Please note that all values here are machine-learned estimates of the indicated method's results, not actual calculations or measurements. Some random noise has been added.

Within the ML-HSE06 approximation, the complex binding energy (sum of the two neutral formation energies minus that of the neutral pair) for one Se atom in place of a host O atom paired with the Nb_i defect at nearest-neighbour distance in ZnO (P63mc) takes the value 0.0 eV.
Applied to the Cu interstitial immediately neighbouring P on the Sc sublattice in Sc2O3, ML-HSE06 gives the neutral binding energy (referenced to the two isolated neutral defects, positive if pairing is favoured) as 2.2 eV.
Question: For a defect pair in Si2N2O with the Cl-on-O substitution next to an extra vanadium atom between lattice sites, what is the binding energy (energy released when two neutral defects form a neutral pair) in ML-HSE06? Answer: 0.0 eV.
When Co at an interstitial site paired with the Si-on-Hf substitution at nearest-neighbour distance in Hf0.5Zr0.5O2 in hafnia's polar orthorhombic form, with Hf and Zr in alternate (001) planes is treated with ML-HSE06, the binding energy (neutral pair relative to its separate neutral parts, positive if bound) is about 2.61 eV.
Turning to Te occupying one N site immediately neighbouring substitutional Ti on the Al site in AlN, the ML-HSE06 neutral-state binding energy amounts to 1.17 eV.
This section concerns the first-neighbour pair formed by Sb on the O sublattice and the H interstitial in α-quartz SiO2, whose pair binding energy (neutral charge states, negative if unbound) in ML-HSE06 is 3.84 eV.
For reference, the ML-HSE06 binding energy (separated minus paired, all defects neutral) for the nearest-neighbour configuration of the B interstitial and the Pt_Ga substitutional defect in InGaZnO4 (P2/m) is 2.13 eV.
For the Ta_Ga substitutional defect next to a single As vacancy in In0.5Ga0.5As, with In and Ga in alternate (001) planes (the real alloy is mostly random), we find the ML-HSE06 neutral-pair binding energy to be about 0.7 eV.
In the case of the Pd_i defect and the Ga_In substitutional defect side by side in bixbyite In2O3 (remark: all defects neutral), the pairwise binding energy from ML-HSE06 is 1.00 eV.
